Neural-network predictions for materials that may not exist.

Formula	Method	Remark	Work of separation [J/m²]
BaSiO3(001) [P2_12_12_1] on NbRu(101) [P4/mmm]	ML-r2SCAN+rVV10	this method failed a lab check	1.43
P63/mmc Zr(0001) on Imm2 Cu2SnTe3(121)	ML-r2SCAN+rVV10	this method failed a lab check	2.58
Mo2N(001) [I4_1/amd] on Ni3B(011) [Pnma]	ML-r2SCAN+rVV10	this method failed a lab check	3.99
MoP(0001) [P-6m2] on Pa(101) [I4/mmm]	ML-r2SCAN+rVV10	this method failed a lab check	4.92
Pm-3m Ca3BiN(100) on Fd-3m MgAl2O4(110)	ML-r2SCAN+rVV10	this method failed a lab check	1.82
R-3 Mo3Te4(01-12) on I-42d CuInSe2(101)	ML-r2SCAN+rVV10	this method failed a lab check	0.47
Rh(111) [Fm-3m] on AlTaO4(010) [Pbcn]	ML-r2SCAN+rVV10	this method failed a lab check	1.44
Cmcm Hf3AlN(001) on Fd-3m Si(111)	ML-r2SCAN+rVV10	this method failed a lab check	3.02
Fm-3m K2SiF6(110) on Pnna GeAsSe(001)	ML-r2SCAN+rVV10	this method failed a lab check	0.19
RbF(100) [Fm-3m] on LaSe(100) [Fm-3m]	ML-r2SCAN+rVV10	this method failed a lab check	0.59
Cmce Ga(001) on P42/mmc PtSe(101)	ML-r2SCAN+rVV10	this method failed a lab check	1.50
Ta2C(0001) [P-3m1] on Er(0001) [P6_3/mmc]	ML-r2SCAN+rVV10	this method failed a lab check	3.68
CaO2(001) [I4/mmm] on Ru(0001) [P6_3/mmc], coincidence cell 2	ML-r2SCAN+rVV10	this method failed a lab check	4.14
RuO2(110) [P4_2/mnm] on Mo3B2(100) [P4/mbm]	ML-r2SCAN+rVV10	this method failed a lab check	4.34
R-3m CuInO2(01-12) on I41/a ZrGeO4(112)	ML-r2SCAN+rVV10	this method failed a lab check	1.62
HfIr3(100) [Pm-3m] on La2Zr2O7(110) [Fd-3m]	ML-r2SCAN+rVV10	this method failed a lab check	1.34
RbLaS2(0001) [R-3m] on CrB(010) [Cmcm]	ML-r2SCAN+rVV10	this method failed a lab check	0.32
I4/mmm Y2BiO2(001) on Fm-3m Mg2Ge(110)	ML-r2SCAN+rVV10	this method failed a lab check	1.78
SnSe(010) [Cmcm] on Cu2HgSiTe4(001) [I-42m]	ML-r2SCAN+rVV10	this method failed a lab check	0.47
Cu3TaS4(110) [P-43m] on TiIr3(100) [Pm-3m]	ML-r2SCAN+rVV10	this method failed a lab check	2.57
NbRu(101) [P4/mmm] on Sc2NP(100) [P-4m2] [zincblende (110)]	ML-r2SCAN+rVV10	this method failed a lab check	2.86
CuI(110) [F-43m] on MgMoN2(0001) [P6_3/mmc]	ML-r2SCAN+rVV10	this method failed a lab check	1.02
Fmmm Cs2P3(111) on P63/mmc Co(0001)	ML-r2SCAN+rVV10	this method failed a lab check	1.04
LuMg(100) [Pm-3m] on InSb(110) [F-43m]	ML-r2SCAN+rVV10	this method failed a lab check	2.19
BaS(100) [Fm-3m] on Cu(100) [Fm-3m], coincidence cell 4	ML-r2SCAN+rVV10	this method failed a lab check	1.05
Immm Na2PtO2(011) on Ia-3 Lu2O3(100)	ML-r2SCAN+rVV10	this method failed a lab check	1.70
CuSe2(101) [Pnnm] on NaErS2(10-14) [R-3m]	ML-r2SCAN+rVV10	this method failed a lab check	0.46
SrBi2Ta2O9(110) [Cmc2_1] on MnPt(110) [P4/mmm], coincidence cell 2	ML-r2SCAN+rVV10	this method failed a lab check	1.66
LaPt2(111) [Fd-3m] on SnWO4(010) [Pnna]	ML-r2SCAN+rVV10	this method failed a lab check	2.45
Ti3InN(100) [Pm-3m] on HfS2(0001) [P-3m1]	ML-r2SCAN+rVV10	this method failed a lab check	1.57
CaZn2As2(10-11) [P-3m1] on Si(100) [Fd-3m]	ML-r2SCAN+rVV10	this method failed a lab check	1.16
RbI(100) [Fm-3m] on ZnAs(100) [Pbca]	ML-r2SCAN+rVV10	this method failed a lab check	0.23